Estimates for ideal, clean interfaces

At the ML-predicted r2SCAN+rVV10 level, tantalum(V) nitride (001) on a cubic lanthanum aluminate (110) substrate shows a work of separation of 1.81 J/m2.
At the ML-predicted r2SCAN+rVV10 level, Ti₂Se(100) on a tungsten carbide (112̄0) substrate shows a work of separation of 4.08 J/m2.
At the ML-predicted r2SCAN+rVV10 level, niobium diselenide (0001) on a silver aluminum sulfide (103) substrate (remark: this method failed a lab check: work of separation) shows a work of separation of 0.29 J/m2.
At the ML-predicted r2SCAN+rVV10 level, P4/mmm CuAu(101) on P42/mnm GeO2(100) (remark: this method failed a lab check: work of separation) shows a work of separation of 1 J/m2.
According to ML-predicted r2SCAN+rVV10, Pm-3m SrZrO3(100) on Fm-3m LaP(100) has a work of separation of 1.74 J/m2.
At the ML-predicted r2SCAN+rVV10 level, Ta₄AlC₃(0001) on a Ba₃P₄(010) substrate (remark: this method failed a lab check: work of separation) shows a work of separation of 2.13 J/m2.
According to ML-predicted r2SCAN+rVV10, cubic zinc sulfide (100) on a thallium chloride (100) substrate has a work of separation of 0.41 J/m2.
At the ML-predicted r2SCAN+rVV10 level, osmium(0001)/rhenium diboride (101̄0) (rhenium diboride type) (remark: this method has passed no lab check, and failed one on pairs that react) shows a work of separation of 5.23 J/m2.
According to ML-predicted r2SCAN+rVV10, titanium(0001)/Mg-terminated magnesium diboride (0001) (aluminium diboride type) (remark: this method has passed no lab check, and failed one on pairs that react) has a work of separation of 2.72 J/m2.
According to ML-predicted r2SCAN+rVV10, dicobalt boride (110) on a cesium hexachlorostannate (111) substrate (remark: this method failed a lab check: work of separation) has a work of separation of 1.51 J/m2.
At the ML-predicted r2SCAN+rVV10 level, I4/mcm Ta2Ni(110) on P4/nmm LiOH(001) (remark: this method failed a lab check: work of separation) shows a work of separation of 1.16 J/m2.
At the ML-predicted r2SCAN+rVV10 level, cadmium bromide (0001) [4H polytype] on an Ag₂BaS₂(0001) substrate shows a work of separation of 0.35 J/m2.
According to ML-predicted r2SCAN+rVV10, CuAu(001) on a TaNi₃(001) substrate has a work of separation of 3.72 J/m2.
At the ML-predicted r2SCAN+rVV10 level, cubic copper(I) iodide (110) on an yttrium orthoaluminate (001) substrate shows a work of separation of 0.59 J/m2.
At the ML-predicted r2SCAN+rVV10 level, TaNi₂(112) on a TiW(110) [bcc (110)] substrate shows a work of separation of 4.81 J/m2.
At the ML-predicted r2SCAN+rVV10 level, NdZn(110) on a potassium sulfide (111) substrate (remark: this method failed a lab check: work of separation) shows a work of separation of 0.42 J/m2.
According to ML-predicted r2SCAN+rVV10, Co(0001) on RuB2(110) (ruthenium diboride structure) (remark: this method has passed no lab check, and failed one on pairs that react) has a work of separation of 4.06 J/m2.
According to ML-predicted r2SCAN+rVV10, Pm-3m TmMg(100) on C2/m CoGe(001) has a work of separation of 3.93 J/m2.
At the ML-predicted r2SCAN+rVV10 level, potassium magnesium fluoride (110) on a rubidium hexachloroplatinate (110) substrate shows a work of separation of 0.37 J/m2.
At the ML-predicted r2SCAN+rVV10 level, Fm-3m YB12(100) on Pm-3m VIr3(100) shows a work of separation of 6.45 J/m2.
At the ML-predicted r2SCAN+rVV10 level, copper gallium diselenide (110) on a strontium pyroborate (100) substrate shows a work of separation of 0.56 J/m2.
At the ML-predicted r2SCAN+rVV10 level, zirconium(101̄1) on a tetrapalladium sulfide (100) substrate shows a work of separation of 4.63 J/m2.
According to ML-predicted r2SCAN+rVV10, Pm-3m TiRu(110) on Cc Ga2Se3(010) (remark: this method failed a lab check: work of separation) has a work of separation of 2.33 J/m2.
According to ML-predicted r2SCAN+rVV10, β-Co(111) on a Zr₃AlN(010) substrate has a work of separation of 4.24 J/m2.